{"formula": "C11H9N3Te2", "sg": "P21, no. 4", "xc": "ML-r2SCAN+rVV10 shifted to the HSE06 gap", "predicted onset above band gap [eV]": 0.069}
{"formula": "NiMgCl4", "sg": "R-3m, no. 166", "xc": "ML-r2SCAN+U+rVV10 shifted to the HSE06 gap", "predicted onset above band gap [eV]": 0.226}
{"formula": "Ca6N3I2Br", "sg": "P-3m1", "xc": "ML-r2SCAN shifted to the HSE06 gap", "predicted onset above band gap [eV]": 0.196}
{"formula": "K2CsBSb2", "sg": "C2/c, no. 15", "xc": "ML-r2SCAN+rVV10 shifted to the HSE06 gap", "predicted onset above band gap [eV]": 0.312}
{"formula": "Tm3O8Se2Cl", "sg": "Pnma, no. 62", "xc": "ML-r2SCAN shifted to the HSE06 gap", "remark": "4f levels left out", "predicted onset above band gap [eV]": 0.119}
{"formula": "SnCu2Se2O6I2", "sg": "Cmcm, no. 63", "xc": "ML-r2SCAN shifted to the HSE06 gap", "predicted onset above band gap [eV]": 0.188}
{"formula": "VSr3Rb3P2Se4S8", "sg": "P21, no. 4", "xc": "ML-r2SCAN+rVV10 shifted to the HSE06 gap", "predicted onset above band gap [eV]": 0.150}
{"formula": "LiYI4O12", "sg": "P-1, no. 2", "xc": "ML-r2SCAN+rVV10 shifted to the HSE06 gap", "predicted onset above band gap [eV]": 0.102}
{"formula": "Ba4SbPI2", "sg": "P2/m", "xc": "ML-r2SCAN+rVV10 shifted to the HSE06 gap", "predicted onset above band gap [eV]": 0.096}
{"formula": "H10C11NClO3", "sg": "P-1, no. 2", "xc": "ML-r2SCAN+rVV10 shifted to the HSE06 gap", "predicted onset above band gap [eV]": 0.060}
{"formula": "NiNaCl3", "sg": "P63/mmc, no. 194", "xc": "ML-r2SCAN+U+rVV10 shifted to the HSE06 gap", "predicted onset above band gap [eV]": 0.161}
{"formula": "CsAl(SeO3)2", "sg": "C2/m", "xc": "ML-r2SCAN shifted to the HSE06 gap", "predicted onset above band gap [eV]": 0.098}
{"formula": "C16H16BZnN2O3", "sg": "P21", "xc": "ML-r2SCAN+rVV10 shifted to the HSE06 gap", "predicted onset above band gap [eV]": 0.040}
{"formula": "Ag2TeSeS2", "sg": "Cc, no. 9", "xc": "ML-r2SCAN+rVV10 shifted to the HSE06 gap", "predicted onset above band gap [eV]": 0.173}
{"formula": "TaWO4", "sg": "P1, no. 1", "xc": "ML-r2SCAN shifted to the HSE06 gap", "predicted onset above band gap [eV]": 0.232}
{"formula": "ZnCa2Te3", "sg": "Cc, no. 9", "xc": "ML-r2SCAN+rVV10 shifted to the HSE06 gap", "predicted onset above band gap [eV]": 0.175}
{"formula": "Pa(SeO4)2F", "sg": "P-3m1", "xc": "ML-r2SCAN shifted to the HSE06 gap", "predicted onset above band gap [eV]": 0.129}
{"formula": "CrK2P2S7", "sg": "C2/m, no. 12", "xc": "ML-r2SCAN+rVV10 shifted to the HSE06 gap", "predicted onset above band gap [eV]": 0.107}
{"formula": "Rh3RbS5", "sg": "C2/m, no. 12", "xc": "ML-r2SCAN shifted to the HSE06 gap", "predicted onset above band gap [eV]": 0.199}
{"formula": "Dy5Fe3O12", "sg": "Cmme", "xc": "ML-r2SCAN shifted to the HSE06 gap", "remark": "4f levels left out", "predicted onset above band gap [eV]": 0.252}
{"formula": "C16H14Cl2CuN4Br2", "sg": "P21/c, no. 14", "xc": "ML-r2SCAN+rVV10 shifted to the HSE06 gap", "predicted onset above band gap [eV]": 0.175}
{"formula": "WKRbS4", "sg": "P21/m, no. 11", "xc": "ML-r2SCAN+rVV10 shifted to the HSE06 gap", "predicted onset above band gap [eV]": 0.167}
{"formula": "S4H8VO5", "sg": "C2/c", "xc": "ML-r2SCAN+U+rVV10 shifted to the HSE06 gap", "predicted onset above band gap [eV]": 0.193}
{"formula": "MgSrLiNaF6", "sg": "Pc, no. 7", "xc": "ML-r2SCAN shifted to the HSE06 gap", "predicted onset above band gap [eV]": 0.120}
{"formula": "Ca4Al3RhTaBO14", "sg": "Immm", "xc": "ML-r2SCAN+U shifted to the HSE06 gap", "predicted onset above band gap [eV]": 0.611}
{"formula": "MoCo2RbH8", "sg": "P-1, no. 2", "xc": "ML-r2SCAN+U+rVV10 shifted to the HSE06 gap", "predicted onset above band gap [eV]": 0.124}
{"formula": "HgI2", "sg": "R-3m, no. 166", "xc": "ML-r2SCAN shifted to the HSE06 gap + spin-orbit coupling", "predicted onset above band gap [eV]": 0.242}
{"formula": "SrH14C14SN4O3", "sg": "Pmn21", "xc": "ML-r2SCAN+rVV10 shifted to the HSE06 gap", "predicted onset above band gap [eV]": 0.054}
{"formula": "Tl2UGe3Cl11OF6", "sg": "Cm, no. 8", "xc": "ML-r2SCAN+rVV10 shifted to the HSE06 gap", "predicted onset above band gap [eV]": 0.819}
{"formula": "KRb2BP2", "sg": "C2/m, no. 12", "xc": "ML-r2SCAN+rVV10 shifted to the HSE06 gap", "predicted onset above band gap [eV]": 0.367}
{"formula": "Rb5CuP2", "sg": "F-43m", "xc": "ML-r2SCAN+rVV10 shifted to the HSE06 gap", "predicted onset above band gap [eV]": 0.746}
{"formula": "KO2", "sg": "Pbca", "xc": "ML-r2SCAN shifted to the HSE06 gap", "predicted onset above band gap [eV]": 0.082}